Estimated by a model fitted to DFT

* β-Si3N4, Li substituting for Si adjacent to Li substituting for Si: ML-predicted HSE06 (remark: shallow levels aren't counted) transition level above valence band (-3/-4) 3.01 eV
* monoclinic HfO2, substitutional N on the O sublattice beside I in place of one O atom: ML-predicted HSE06 (remark: shallow levels aren't counted) 0/-2 thermodynamic level (from VBM) 5.29 eV
* h-BN in P63/mmc, V_N-Li_i pair: ML-estimated HSE06 (remark: shallow levels aren't counted) 0/-1 level, VBM-referenced 5.26 eV
* tetragonal SrTiO3, single C atom replacing Sr in the first coordination shell of a vacancy on the Ti sublattice: surrogate HSE06 (remark: shallow levels aren't counted) +3/+2 level, VBM-referenced 0.47 eV
* rutile GeO2 in P42/mnm, nearest-neighbor pair of substitutional Ta on the Ge sublattice and As replacing a Ge atom: ML-HSE06 (remark: shallow levels aren't counted) energy of the +2/0 transition above the valence band top 3.01 eV
* wurtzite GaN, Ag on Ga's site next to interstitial O: estimated HSE06 (remark: shallow levels aren't counted) +1/0 level relative to the VBM 0.39 eV
* wurtzite ZnO in P63mc, one Zn atom in an interstitial position as a nearest neighbour of P on the O sublattice: estimated HSE06 (remark: shallow levels aren't counted) transition level above valence band (+2/+1) 0.45 eV
* cubic BAs in F-43m, nearest-neighbour pair of a single Mn interstitial and S on the As sublattice: ML-predicted HSE06 (remark: shallow levels aren't counted) ε(+1/0) above the valence band maximum 1.25 eV
* low quartz (silica), complex formed by a vanadium interstitial and a copper interstitial: estimated HSE06 (remark: shallow levels aren't counted) (+4/+3) transition level above the valence band 0.71 eV
* CaF2 in Fm-3m, Se_F substitution beside an As_Ca substitution: estimated HSE06 (remark: shallow levels aren't counted) ε(-2/-4) − E_V 8.48 eV
* zircon-type ZrSiO4, Zn occupying one Si site with Na substituting for Zr as its nearest neighbour: ML-estimated HSE06 (remark: shallow levels aren't counted) position of the -2/-3 level above the VBM 1.98 eV
* 4H-SiC, nearest-neighbour pair of substitutional Ge on the Si site and Al substituting for C: ML-estimated HSE06 (remark: shallow levels aren't counted) position of the +2/+1 level above the VBM 0.36 eV
* Hf0.5Zr0.5O2 in hafnia's polar orthorhombic form, with Hf and Zr in alternate (001) planes, interstitial Li with C occupying one O site as its nearest neighbour: estimated HSE06 (remark: shallow levels aren't counted) thermodynamic +5/+3 level above the valence band 2.74 eV
* molybdenite (MoS2) in P63/mmc, Si_Mo-Y_Mo pair: surrogate HSE06 (remark: shallow levels aren't counted) thermodynamic charge transition level (-1/-2) from the valence band 0.62 eV
* Si2N2O in Cmc21, 1NN complex of one O atom in place of a host Si atom with a single Sc atom replacing Si: surrogate HSE06 (remark: shallow levels aren't counted) thermodynamic +1/0 level above the valence band 1.2 eV
* rhombohedral LaAlO3 in R-3c, W replacing an Al atom next to an O atom at an interstitial site: estimated HSE06 (remark: shallow levels aren't counted) thermodynamic -2/-3 level above the valence band 5.29 eV